{"compound": "(310) LiZrPdIn surface", "space_group": "F-43m, no. 216", "method": "ML-r2SCAN+rVV10", "surface energy [J m-2]": 1.86}
{"compound": "lanthanum ferrite (LaFeO₃)", "space_group": "Pnma, no. 62", "system": "(010) slab", "method": "ML-r2SCAN", "surface energy [J m-2]": 1.29}